Estimated by a model fitted to DFT

{"formula": "zinc blende Si₀.₅Ge₀.₅", "case": "O-vacancy pair (O_Si–V_Ge), alloy in an ordered configuration", "xc": "surrogate HSE", "complex binding energy (energy released on pairing) for (O_Si-V_Ge) (q = -2) formed from O_Si (q = 0) + V_Ge (q = -2) [eV]": 2.41}
{"formula": "zinc blende boron nitride", "sg": "#216", "case": "interstitial Cr diffusion, q=+2", "xc": "estimated r²SCAN", "migration barrier [eV]": 2.44}
{"formula": "cuprite dicopper oxide", "sg": "#224", "case": "interstitial Ru diffusion, q=0", "xc": "ML-predicted HSE", "migration barrier [eV]": 1.01}
{"formula": "bulk 2H-tungsten disulphide", "sg": "#194", "case": "interstitial Cr diffusion, q=+1", "xc": "ML-predicted r²SCAN", "migration barrier [eV]": 1.01}